Rough figures, taken from calculations and perturbed at random

## monoclinic HfO2, 1NN complex of F occupying one O site with the N_i defect
approximate HSE06 results
remark: F_O–N_i can rearrange into a lower defect
thermodynamic charge transition level (+3/+2) from the valence band: 1.74 eV

## α-Al2O3, one C atom in place of a host Al atom next to the Ca-on-Al substitution
approximate HSE06 results
ε(-2/-3) − E_V: 6.62 eV

## baddeleyite (ZrO2), Ca on Zr's site next to interstitial F
approximate HSE06 results
remark: Ca_Zr–F_i(-1) can rearrange into a lower defect; the host may rearrange around Ca_Zr–F_i(-1); Ca_Zr–F_i can rearrange into a lower defect
(-1/-3) level measured from the valence band maximum: 2.41 eV

## diamond cubic Si (Fd-3m), C on the Si sublattice in the first coordination shell of the S_Si substitutional defect
approximate HSE06 results
complex binding energy for total charge +1: 0.34 eV

## BN, diffusing S interstitials, q = +2, zinc-blende, unpaired electrons: 2
approximate r2SCAN results
remark: If the spin changes on the way, to 0 unpaired electrons, the barrier in r2SCAN could be as low as 4.10 eV; If the spin changes on the way, to 0 unpaired electrons, the barrier in HSE06 could be as low as 4.08 eV
migration enthalpy (in all three dimensions): 4.52 eV

## WS2, Mg interstitial in charge state +2, bulk 2H
approximate r2SCAN results
rate-limiting migration barrier (within the (0 0 1) plane): 1.17 eV

## rock-salt MgO, Sc on Mg's site next to a vacancy of O
approximate HSE06 results
+1/0 level, VBM-referenced: 5.5 eV

## beta-Ga2O3 (C2/m), Li on Ga's site next to Ti on Ga's site
approximate HSE06 results
binding energy of the -1 complex: 1.19 eV

## 4H-SiC, vacancy of C next to a vacancy of Si
approximate HSE06 results
remark: v_Si can rearrange into a lower defect
binding energy of the +1 complex: 3.39 eV

## InGaZnO4 (P2/m), missing indium atom beside a silicon atom occupying a gallium site, an ordered alloy
approximate HSE06 results
remark: Si_Ga–v_In can rearrange into a lower defect
equilibrium binding energy at mid-gap: 0.9 eV

## zircon (ZrSiO4), La at a Zr site paired with a P_Si substitution
approximate HSE06 results
complex binding energy, La_Zr(-1) + P_Si(+1) → La_Zr–P_Si(0): 0.21 eV

## diamond, Bi_C with a neighbouring V_C in the -1 charge state
approximate r2SCAN results
remark: r2SCAN's barrier changed by -0.99 eV from the smaller supercell to the larger, so it may not be converged in the cell's size
long-range migration barrier (in all three dimensions): 10.24 eV

## beta-Si3N4 (P63/m), Mg at a site normally held by Si next to the Ge_Si substitutional defect
approximate HSE06 results
remark: Ge_Si–Mg_Si(-2) is lower with its parts further apart; Ge_Si–Mg_Si(-4) has rearranged away from the named sites; some electrons of Ge_Si–Mg_Si(-4) may be the host's own; Ge_Si–Mg_Si(-4) may not be converged
ε(-2/-4) above the valence band maximum: 4.84 eV

## hafnon (HfSiO4), complex of B replacing a Si atom and P replacing a Si atom
approximate HSE06 results
ε(0/-2) − E_V: 5.42 eV

## wurtzite GaN, C on N's site next to P on N's site
approximate HSE06 results
remark: the host may rearrange around C_N(+3)
binding energy of the +3 complex: 1.59 eV

## SiO2, +2 state of Ca atom at an interstitial site, α-quartz
approximate HSE06 results
long-range migration barrier (along [0 0 1]): 0.19 eV